Surrogate-model predictions for known or invented materials.

Task: estimate the ML-r2SCAN+rVV10 result for amorphous 60HfO2–23ZrO2–17CaO (mol%) (remark: a learned potential made the glass).
Answer: formation energy -3.68 eV/atom

Task: estimate the ML-r2SCAN+rVV10 result for amorphous 51Ga2O3–49La2O3 (mol%) (remark: a learned potential made the glass).
Answer: formation energy -2.91 eV/atom

Q: What does ML-r2SCAN+rVV10 give for amorphous Ag18Se51Te31 (remark: a learned potential made the glass)?
A: The formation energy is 0.06 eV/atom.

Task: estimate the ML-r2SCAN+rVV10 result for amorphous 81TeO2–19Al2O3 (mol%) (remark: a learned potential made the glass).
Answer: formation energy -1.67 eV/atom

Task: estimate the ML-r2SCAN+rVV10 result for a-Ge49Bi32In19 (remark: a learned potential made the glass).
Answer: formation energy 0.13 eV/atom

Task: estimate the ML-r2SCAN+rVV10 result for a-As70Se22S8 (remark: a learned potential made the glass).
Answer: formation energy 0.04 eV/atom

Task: estimate the ML-r2SCAN+rVV10 result for a-Sb34Ge25Se41 (remark: a learned potential made the glass).
Answer: formation energy -0.06 eV/atom

Q: What does ML-r2SCAN+rVV10 give for amorphous 59Ga2O3–41In2O3 (mol%) (remark: a learned potential made the glass)?
A: The formation energy is -1.91 eV/atom.

Task: estimate the ML-r2SCAN+rVV10 result for a-Hf0.49Al0.47Sn0.04O0.706N0.706 (remark: a learned potential made the glass).
Answer: formation energy -2.41 eV/atom

Task: estimate the ML-r2SCAN+rVV10 result for amorphous 52.9SnO2–25In2O3–22.1Ga2O3 (mol%) (remark: a learned potential made the glass).
Answer: formation energy -1.83 eV/atom

Q: What does ML-r2SCAN+rVV10 give for amorphous Mo57Nb24Ti10La9 oxide (remark: a learned potential made the glass)?
A: The formation energy is -2.63 eV/atom.

Task: estimate the ML-r2SCAN+rVV10 result for amorphous 62.6La2O3–37.4PbO (mol%) (remark: a learned potential made the glass).
Answer: formation energy -3.12 eV/atom

Q: What does ML-r2SCAN+rVV10 give for amorphous Ag63Ti37 oxynitride with 54% N (remark: a learned potential made the glass)?
A: The formation energy is -1.17 eV/atom.

Q: What does ML-r2SCAN+rVV10 give for amorphous 70.9CaO–14.3Bi2O3–14.9SiO2 (mol%) (remark: a learned potential made the glass)?
A: The formation energy is -2.67 eV/atom.

Task: estimate the ML-r2SCAN+rVV10 result for amorphous Co48N35C17 at 3.109 g/cm³ (remark: a learned potential made the glass).
Answer: formation energy 0.28 eV/atom

Q: What does ML-r2SCAN+rVV10 give for amorphous 85.2Al2O3–14.8ZrO2 (mol%) (remark: a learned potential made the glass)?
A: The formation energy is -3.26 eV/atom.

Q: What does ML-r2SCAN+rVV10 give for amorphous Si40C43N17 at 2.800 g/cm³ (remark: a learned potential made the glass)?
A: The formation energy is -0.03 eV/atom.

Q: What does ML-r2SCAN+rVV10 give for amorphous 22.1Al2O3–37.6MgO–28.2TiO2–12.1Ta2O5 (mol%) (remark: a learned potential made the glass)?
A: The formation energy is -3.15 eV/atom.

Task: estimate the ML-r2SCAN+rVV10 result for a-Al0.66La0.34O1.39N0.073 (remark: a learned potential made the glass).
Answer: formation energy -3.31 eV/atom

Task: estimate the ML-r2SCAN+rVV10 result for a-As5S78Te17 (remark: a learned potential made the glass).
Answer: formation energy 0.12 eV/atom

Q: What does ML-r²SCAN give for amorphous W77Al8Ta15 alloy (remark: a learned potential made the glass)?
A: The formation energy is 0.32 eV/atom.

Task: estimate the ML-r2SCAN+rVV10 result for amorphous 76HfO2–19.8MgO–4.2Al2O3 (mol%) (remark: a learned potential made the glass).
Answer: formation energy -3.59 eV/atom

Task: estimate the ML-r2SCAN+rVV10 result for amorphous 65.5HfO2–19Al2O3–10.7ZrO2–4.8SiO2 (mol%) (remark: a learned potential made the glass).
Answer: formation energy -3.55 eV/atom

Q: What does ML-r²SCAN give for amorphous W81N19 (remark: a learned potential made the glass)?
A: The formation energy is 0.22 eV/atom.

Q: What does ML-r²SCAN give for amorphous W44Ni23P33 alloy (remark: a learned potential made the glass)?
A: The formation energy is -0.12 eV/atom.

Q: What does ML-r2SCAN+rVV10 give for amorphous Si78Mg22 oxynitride with 8% N (remark: a learned potential made the glass)?
A: The formation energy is -2.78 eV/atom.

Task: estimate the ML-r2SCAN+rVV10 result for a-Si0.66Al0.17Y0.17O0.247N1.055 (remark: a learned potential made the glass).
Answer: formation energy -1.61 eV/atom

Q: What does ML-r2SCAN+rVV10 give for amorphous Ti72Hf15W13 oxide (remark: a learned potential made the glass)?
A: The formation energy is -3.19 eV/atom.

Task: estimate the ML-r2SCAN+rVV10 result for a-Ga38S33Te29 (remark: a learned potential made the glass).
Answer: formation energy -0.46 eV/atom

Task: estimate the ML-r2SCAN+rVV10 result for a-As16Sb30Se54 (remark: a learned potential made the glass).
Answer: formation energy -0.11 eV/atom

Q: What does ML-r2SCAN+rVV10 give for amorphous 59.5ZnO–13.9In2O3–12.7Ga2O3–13.9SnO2 (mol%) (remark: a learned potential made the glass)?
A: The formation energy is -1.73 eV/atom.

Q: What does ML-r2SCAN+rVV10 give for amorphous Hf68Pt24Ti8 oxide (remark: a learned potential made the glass)?
A: The formation energy is -3.17 eV/atom.